Surrogate-model predictions

film of orthorhombic V6Si5(110) on hexagonal BN(0001) by ML-r2SCAN+rVV10 (remark: this method failed a lab check: work of separation) => work of separation 0.34 J/m²